Rough figures, taken from calculations and perturbed at random.

We report the approximate HSE06 top of the highest hop in which the guest moves for Sn migration by the vacancy mechanism in SiC (P63mc, 4H, on Si's site, paired with a vacancy of Si, charge 0, unpaired electrons: 2) as about 5.57 eV.
Approximate r²SCAN | P migration by the vacancy mechanism in SiC (P63mc, 4H, on Si's site, paired with a vacancy of Si, charge -2, unpaired electrons: 1) | top of the highest hop in which the guest moves | about 3.55 eV
For migration of the In_Al–V_Al pair in aluminium nitride (P63mc, no. 186, wurtzite, -3 charge state), approximate HSE06 gives the top of the highest hop in which the guest moves as about 1.19 eV.
Turning to In migration by the vacancy mechanism in GaSb (F-43m, zinc-blende, on Ga's site, paired with a vacancy of Ga, charge -3), the approximate HSE06 top of the highest hop in which the guest moves amounts to about 1.68 eV.
For the top of the highest hop in which the guest moves of migration of the Re_Ti–V_Ti pair in titanium disilicide (Fddd, no. 70, C54) (remark: In r2SCAN the search met a form with two or more host atoms on other elements' sites, 1.6 eV under the path's top), approximate r²SCAN yields about 5.10 eV.
